ML-r2SCAN predicts that a (311)-oriented surface of Cd<sub>27</sub>SeO<sub>26</sub> (#216) has a specific surface energy of 1.0 J/m^2.

ML-r2SCAN predicts that a (010)-oriented surface of ZrMo<sub>2</sub>B<sub>4</sub> (#71) has a specific surface energy of 3.0 J/m^2.